- TeWO6 (P4/nmm): ML-r2SCAN+U, with HSE06's ε∞ low-frequency dielectric constant 27.3
- Cs2PbGe (I41/a): ML-DFT-r2SCAN low-frequency dielectric constant 13.7
- NbO$_{7}$Sn$_{2}$Tl (No. 100): ML-DFT-r2SCAN low-frequency dielectric constant 36.1
- BaGeNaO$_{6}$Ta (No. 216): ML-DFT-r2SCAN low-frequency dielectric constant 30.2
- B$_{8}$BaO$_{16}$Sr$_{3}$ (No. 3): ML-DFT-r2SCAN low-frequency dielectric constant 7.1
- Cr$_{3}$Ge$_{4}$InO$_{12}$ (No. 1): ML-DFT-r2SCAN low-frequency dielectric constant 11.0
- Ga$_{3}$O$_{7}$V (No. 160): ML-DFT-r2SCAN low-frequency dielectric constant 10.4
- Mn2Mo3PoO12 (Cmmm): ML-r2SCAN+U, with PBEsol+U's ε∞ low-frequency dielectric constant 36.7
- RbC$_{3}$O$_{3}$ (dirubidium rhodizonate) (No. 12): ML-DFT-r2SCAN low-frequency dielectric constant 7.3
- CdNiPt2O6 (Cmmm): ML-r2SCAN+U low-frequency dielectric constant 11.9
- Cr$_{2}$F$_{12}$Mg (No. 148): ML-r2SCAN and r2SCAN+rVV10 low-frequency dielectric constant 5.54
- Sc3B2I5O15 (P-1): ML-DFT-r2SCAN low-frequency dielectric constant 11.3
- FHoTe (No. 129): ML-DFT-r2SCAN low-frequency dielectric constant 18.7
- F$_{9}$Ga$_{2}$In (No. 164): ML-r2SCAN+U and HSE06 low-frequency dielectric constant 5.74
- SrSn(BO3)2 (R-3): ML-r2SCANh low-frequency dielectric constant 8.5
- AgH$_{3}$O$_{3}$SSi$_{5}$ (No. 2): ML-DFT-r2SCAN low-frequency dielectric constant 5.80